A fitted model's guesses for real and hypothetical materials (not first-principles results):

When Rh6IrZn (C2/m) is calculated with ML-r²SCAN, the room-temperature resistivity is 30 uOhm cm.

When the MgLa/diamond(111) metal-semiconductor junction is calculated with ML-r2SCAN with HSE06 band edges (remark: this method failed a lab check), the Schottky barrier to the conduction band is 4.2 eV.

When a NaInThCl<sub>6</sub>(0001) slab (P-31c, trigonal) (from the bulk band edges) is calculated with ML-HSE, the VBM depth below vacuum is 6.8 eV.

When the ScS(100) (Fm-3m)/GeSb<sub>2</sub>Te<sub>4</sub>(0001) (R-3m) interface is calculated with ML-r2SCAN+rVV10 with HSE06 band edges (remark: this method failed a lab check), the Schottky barrier to the conduction band is -0.3 eV.

We ran ML-r2SCAN+rVV10 on a Ga<sub>2</sub>GeTe(1 1 0) slab (I-42d, tetragonal) and found that its VBM depth below vacuum is 4.8 eV.

We ran ML-r2SCAN+rVV10 with HSE06 band edges on a GdNbO<sub>4</sub>(110) (C2/c)/Sr<sub>3</sub>P<sub>4</sub>(100) (Fdd2) junction (remark: 4f levels left out) and found that its hole barrier from GdNbO<sub>4</sub> into Sr<sub>3</sub>P<sub>4</sub> is -3.3 eV.

We ran ML-DD-RSH-CAM on interstitial H (H<sub>i</sub>) in Fr<sub>2</sub>KGaCl<sub>6</sub> (Fm-3m, cubic) (remark: further charges may be stable) and found that its transition level ε(0/-) measured from the VBM is 5.5 eV.

We ran ML-r2SCAN+rVV10 on amorphous Ge51Ba25W15Sb9 oxide (remark: a learned potential made the glass) and found that its gravimetric density is 5.0 g cm⁻³.

We ran ML-HSE on CsBi<sub>2</sub>NbPt<sub>2</sub>O<sub>10</sub> (P-1, triclinic) and found that its estimated E<sub>gap</sub> is 2.3 eV.

We ran ML-r2SCAN+U on SrMoF6 (R-3) and found that its estimated E<sub>gap</sub> is 1.9 eV.

We ran ML-r²SCAN on a SrHgPd<sub>4</sub>(21-30) slab (P-6m2, hexagonal) and found that its specific surface energy is 1.2 J/m².

We ran ML-HSE06 with spin–orbit coupling on the GaAs/In<sub>0.0625</sub>Al<sub>0.8125</sub>Ga<sub>0.125</sub>As heterojunction grown on GaAs(110) (remark: this method failed a lab check) and found that its electron barrier from GaAs into In<sub>0.0625</sub>Al<sub>0.8125</sub>Ga<sub>0.125</sub>As is 0.2 eV.

When a CaTiO<sub>3</sub>(100) (Pnma)/BaTiO<sub>3</sub>(110) (P4mm) junction is calculated with ML-r2SCAN+rVV10 with HSE06 band edges, the hole barrier from CaTiO<sub>3</sub> into BaTiO<sub>3</sub> is -0.4 eV.

We ran ML-r²SCAN on a neutral vacant S site (Va<sub>S</sub>) in Cu<sub>9</sub>Ni<sub>2</sub>PSe<sub>9</sub>S<sub>3</sub> (P2<sub>1</sub>, monoclinic) (S-rich) and found that its energy of formation is 1.7 eV.

We ran ML-r²SCAN on NaBa<sub>2</sub>MoO<sub>4</sub>N (P4mm, tetragonal) and found that its estimated E<sub>gap</sub> is 2.1 eV.

We ran ML-r²SCAN on HfO<sub>2</sub> covered by crystalline Zr<sub>3</sub>TiN<sub>4</sub> (remark: a learned potential made the glass) and found that its unrelaxed W<sub>ad</sub> is 2.2 J/m².